zinc fluoride in P42/mnm by ML-r2SCAN+U => hole mass 2.43 m_e
RbSrRuO3 in C2/m by ML-DFT (r2SCAN) => hole mass 2.77 m_e
BiIrS in F-43m by ML-DFT (r2SCAN) => hole mass 0.50 m_e
GeAs4Se8 in F-43m by ML-DFT (r2SCAN) => hole mass 0.68 m_e
Na2Nb2PbSe7S2O5 in P-1 by ML-DFT (r2SCAN) => hole mass 2.24 m_e
TaCrAg2PS6 in C2/m by ML-DFT (r2SCAN) => hole mass 1.99 m_e
Ca2ZrTiO6 in P21/c by ML-r2SCAN+U => hole mass 3.9 m_e
Sr2SI2 in Ibam by ML-r2SCAN+rVV10, averaged at 300 K => mean hole mass 1.47 mₑ
SmBi3O6 in Pa-3 by ML-DFT (r2SCAN) => hole mass 4.0 m_e
CsKCa2Sb2 in P4mm by ML-r2SCAN+rVV10 => hole mass 3.08 m_e
Sc2B8Rh2O7 in R-3c by ML-DFT (r2SCAN) => hole mass 0.97 m_e
NaCu7Ga8O16 in P-1 by ML-DFT (r2SCAN) => hole mass 4.8 m_e
C7H7Sb2O8La in P-1 by ML-r2SCAN+rVV10 => hole mass 5.3 m_e
Ga4Te7 in P1 by ML-r2SCAN+U => hole mass 0.85 m_e
BaSb2B4O12 in C2/c by ML-DFT (r2SCAN) => hole mass 5.2 m_e
Ba3ZnHgIF9 in P1 by ML-DFT (r2SCAN) => hole mass 2.61 m_e